- rhombohedral Na₂BiNbO₆ (R3): ML-DFT (r2SCAN) hole eff. mass 8.3 m₀
- triclinic Np₂GaH₄Br₂Cl (P1̄): ML-r2SCAN+rVV10 hole eff. mass 14.1 m₀
- orthorhombic B₂₄AsN₃ (Pmna): ML-HSE06 with spin-orbit coupling where it matters, averaged at 300 K, over all directions avg. m_h* at the HSE06 level 0.78 m₀
- monoclinic NpGa₂Ag₂BO₈ (C2/m): ML-DFT (r2SCAN) hole eff. mass 7.4 m₀
- triclinic Li₃ScV₂Se₆ (P1̄): ML-DFT (r2SCAN) hole eff. mass 1.84 m₀
- monoclinic LaWO₄Cl (P2₁/c): ML-DFT (r2SCAN) hole eff. mass 1.97 m₀
- RaAlF5 (Fd-3m): ML-DFT (r2SCAN) hole eff. mass 7.7 m₀
- orthorhombic SrCa₈Cu₇F₃₂ (Pmmm): ML-r2SCAN+U hole eff. mass 24.0 m₀
- MnSb8S10O3 (Pmmm): ML-DFT (r2SCAN) hole eff. mass 1.98 m₀
- triclinic N₁₆H₁₃Cl₂F (P1̄): ML-r2SCAN+rVV10 hole eff. mass 12.1 m₀
- triclinic Mn₈AlSi₁₅O₄₀ (P1): ML-r2SCAN+U hole eff. mass 20.1 m₀
- rhombohedral Y₆Hf₂ZrS₁₅ (R3̄m): ML-DFT (r2SCAN) hole eff. mass 0.93 m₀